crystal; symmetry; method; states at the Fermi level [per eV per atom]
hexagonal TaSc2; P6222, No. 180; ML-r2SCAN; 0.87
hexagonal TaPdCo6; P-6m2, No. 187; ML-r2SCAN; 0.87
tetragonal Ca3Al2Au; P4/mmm, No. 123; ML-r2SCAN; 0.495
NiPt3Cu12; I-4m2; ML-r2SCAN; 0.401
Dy6Ni2Pb; Immm; ML-r2SCAN; 0.80
orthorhombic Mg3Ni4Ge4; Immm, No. 71; ML-r2SCAN; 0.397
monoclinic LiZr5Se8; C2/m, No. 12; ML-r2SCAN; 0.427
orthorhombic Y3Ir3Nb8; Immm, No. 71; ML-r2SCAN; 0.82
MgTb2; I4/mmm; ML-r2SCAN; 0.88
monoclinic Mg2AgZn; P21/m, No. 11; ML-r2SCAN; 0.278
trigonal In5BiSe; P321, No. 150; ML-r2SCAN+rVV10; 0.359
orthorhombic LiY4AlSi2; Pmm2, No. 25; ML-r2SCAN; 0.539
monoclinic Sc2Pt2Sn3Al; Cm, No. 8; ML-r2SCAN; 0.282
orthorhombic Sc3Ru4Si12; Cmce, No. 64; ML-r2SCAN; 0.229
Zr4Ge2N; I4/mmm; ML-r2SCAN; 0.649
orthorhombic NbRhHf; Pnma, No. 62; ML-r2SCAN; 0.566